ML-HSE06 predicts that silicon lanthanum magnesium oxynitride glass (Si0.58La0.32Mg0.1O1.265N0.316) (remark: a learned potential made the glass) has a predicted Eg (with band tails) of 4.56 eV.
ML-HSE06 predicts that La0.45Sn0.37Si0.18Ox glass (remark: a learned potential made the glass) has a predicted Eg (with band tails) of 4.57 eV.
ML-HSE06 predicts that Al0.48Si0.36Sc0.16Ox glass (remark: a learned potential made the glass) has a predicted Eg (with band tails) of 5.57 eV.
ML-r2SCAN+D3 gives S0.73Te0.17Ge0.1 glass (remark: a learned potential made the glass) a predicted electronic gap not counting tail states of 1.66 eV.
ML-HSE06 predicts that Te0.82Si0.18 glass (remark: a learned potential made the glass) has a predicted electronic gap not counting tail states of 1.44 eV.
ML-r2SCAN+D3 predicts that amorphous Sb34Ge18Al9Se39 (remark: a learned potential made the glass) has a predicted electronic gap not counting tail states of 1.28 eV.
ML-HSE06 predicts that Se0.44Sb0.4Ga0.16 glass (remark: a learned potential made the glass) has a predicted electronic gap not counting tail states of 1.60 eV.
ML-HSE06 gives S0.44As0.21Ga0.19Sb0.16 glass (remark: a learned potential made the glass) a predicted electronic gap not counting tail states of 1.96 eV.
ML-HSE06 predicts that La0.41Sr0.4Ta0.11Si0.08Ox glass (remark: a learned potential made the glass) has a predicted Eg (with band tails) of 4.72 eV.
ML-HSE06 gives amorphous Al53Si39Ti8 oxide (remark: a learned potential made the glass) a predicted Eg (with band tails) of 4.55 eV.
ML-HSE06 gives amorphous Si96La4 oxide (remark: a learned potential made the glass) a predicted Eg (with band tails) of 6.26 eV.
ML-r2SCAN gives amorphous S52Ta48 oxynitride with 31% N (remark: a learned potential made the glass) a predicted Eg (with band tails) of 2.33 eV.